Surrogate-model predictions for possibly hypothetical materials (not simulated directly).

hexagonal PtSb(10-10)/cubic ZnSe(100) interface, lattice match 2 by ML-r2SCAN+rVV10 with HSE06 band edges (remark: this method failed a lab check) → n-type Schottky barrier height 1.28 eV
Mg0.125Cd0.1875Zn0.6875O/Zn0.875Cd0.125O heterostructure (substrate: ZnO(0001)) by ML-HSE06 with spin–orbit coupling (remark: this method failed a lab check) → VBO (Mg0.125Cd0.1875Zn0.6875O relative to Cd0.125Zn0.875O) -0.10 eV
tetragonal Mg2AsCl (I41/amd) by ML-HSEsol → high-frequency dielectric constant 5.35
NiSi2/Ge(110) interface by ML-r2SCAN with HSE06 band edges (remark: this method failed a lab check) → n-type Schottky barrier height 0.54 eV